Estimates for ideal, clean interfaces

formula & theory & remark & work of separation [J/m²] \\
\hline
film of trigonal Pd$_{3}$P$_{2}$S$_{8}$(0001) on trigonal Ge$_{2}$As$_{2}$Te$_{5}$(0001) & ML-r²SCAN+rVV10 & - & 0.15 \\
film of D019 Ti$_{3}$Al(0001) on rhombohedral PdCoO$_{2}$(0001) & ML-r²SCAN+rVV10 & - & 6.59 \\
film of cubic CoAl(110) on orthorhombic Ag$_{2}$GeS$_{3}$(100) & ML-r²SCAN+rVV10 & this method failed a lab check: work of separation & 1.58 \\
film of MgCu2-type ZrW$_{2}$(111) on rhombohedral Th$_{3}$N$_{4}$(0001) & ML-r²SCAN+rVV10 & this method failed a lab check: work of separation & 2.89 \\
La(111) on top of Co2Si-structured Ni$_{2}$Si(210) & ML-r²SCAN+rVV10 & this method has passed no lab check, and failed one on pairs that react & 3 \\
film of bct In(101) on tetragonal Ta$_{4}$N$_{5}$(100) & ML-r²SCAN+rVV10 & - & 1.65 \\
film of cubic YPt$_{3}$(111) on rhombohedral Ni$_{3}$Se$_{2}$(10$\bar{1}$1) & ML-r²SCAN+rVV10 & - & 1.93 \\
film of hexagonal WC(11$\bar{2}$0) on trigonal Ti$_{6}$O(0001) & ML-r²SCAN+rVV10 & - & 6.35 \\
Fd-3m LaPt2(100) on P63/mmc Re(10-10) & ML-r²SCAN+rVV10 & - & 3.52 \\
film of orthorhombic RuB$_{2}$(110) on cubic LaRu$_{2}$(100) & ML-r²SCAN+rVV10 & - & 3.73 \\
film of trigonal La$_{2}$O$_{3}$(01$\bar{1}$1) on rhombohedral RbYS$_{2}$(0001) & ML-r²SCAN+rVV10 & - & 0.19 \\
C2/m CuAl(11-2) on P-62m NaO(10-10) & ML-r²SCAN+rVV10 & this method failed a lab check: work of separation & 1.6 \\
Co(0001) on top of Ti-terminated 211 MAX-structured Ti$_{2}$GaC(0001) & ML-r²SCAN+rVV10 & this method has passed no lab check, and failed one on pairs that react & 4.9 \\
film of cubic BeSe(111)A on orthorhombic K$_{2}$S$_{3}$(110) & ML-r²SCAN+rVV10 & - & 0.55 \\
film of CsCl-type TiTc(111) on orthorhombic Cu$_{2}$GeTe$_{3}$(101) & ML-r²SCAN+rVV10 & - & 3.69 \\
film of cubic PbF$_{2}$(111) on orthorhombic Si$_{2}$N$_{2}$O(110) & ML-r²SCAN+rVV10 & - & 1.58 \\
Cu(001) on top of β-NaFeO2-structured LiGaO$_{2}$(100) & ML-r²SCAN+rVV10 & this method failed a lab check: a work of adhesion's change between two substrates & 1.76 \\
film of orthorhombic Ca$_{2}$SnO$_{4}$(010) on rhombohedral Ba$_{3}$As$_{2}$O$_{8}$(0001) & ML-r²SCAN+rVV10 & - & 0.85 \\
Pnnm OsSb2(110) on P63/mmc InGaO3(0001) & ML-r²SCAN+rVV10 & - & 1.01 \\
film of MgCu2-type ZrW$_{2}$(110) on CrB-type TaB(010) & ML-r²SCAN+rVV10 & - & 5.65 \\
film of orthorhombic CuTe(001) on rhombohedral MgCN$_{2}$(11$\bar{2}$0) & ML-r²SCAN+rVV10 & this method failed a lab check: work of separation & 0.27 \\
film of cubic RuSi(100) on tetragonal Sr$_{4}$As$_{2}$O(001) & ML-r²SCAN+rVV10 & - & 1.93 \\
film of pyrochlore Lu$_{2}$Sn$_{2}$O$_{7}$(110) on ReO3-type ScF$_{3}$(110) & ML-r²SCAN+rVV10 & - & 1.07 \\
Sr(001) on top of Mo-terminated A15-structured Mo$_{3}$Si(110) & ML-r²SCAN+rVV10 & this method has passed no lab check, and failed one on pairs that react & 2.28 \\
R-3m Bi(0001) on P63/mcm Hf5Ge3(10-11) & ML-r²SCAN+rVV10 & - & 1.45 \\
film of B1 MgO(100) on ReO3-type ScF$_{3}$(100) & ML-r²SCAN+rVV10 & - & 0.39 \\
film of cubic YP(100) on rhombohedral MoB$_{2}$(10$\bar{1}$4) & ML-r²SCAN+rVV10 & - & 1.76 \\
K(110) on top of Ti-terminated 312 MAX-structured Ti$_{3}$SiC$_{2}$(0001) & ML-r²SCAN+rVV10 & this method has passed no lab check, and failed one on pairs that react & 0.83 \\
Pnma Ca2Si(001) on Pnma ThS2(011) & ML-r²SCAN+rVV10 & - & 1.37 \\
P4/mmm MnIr(112) on Fm-3m Cu(111) & ML-r²SCAN+rVV10 & - & 3.38 \\
Pm-3m NdB6(111) on P63/mmc Zr3Al3C5(0001) & ML-r²SCAN+rVV10 & - & 2.33 \\
film of tetragonal SnO(001) on rhombohedral RbLuS$_{2}$(10$\bar{1}$1) & ML-r²SCAN+rVV10 & - & 0.2 \\